1. orthorhombic Na(H₂)(SH) (space group Cmm2): ML-r2SCAN meta-GGA r2SCAN high-frequency relative permittivity 2.64
2. triclinic Co₃Cu₂Ni₂O₁₂ (space group P1̄): ML-r2SCAN meta-GGA formation enthalpy -0.88 eV atom⁻¹
3. melt-quenched amorphous 54.7SiO₂·22La₂O₃·11.3Al₂O₃·12TiO₂: an ML model of a learned potential ρ 3.97 g/cm3
4. tetragonal Zn₂CuNi₆Au₃ (space group P4/mmm): ML-r2SCAN meta-GGA bulk modulus B0 176 GPa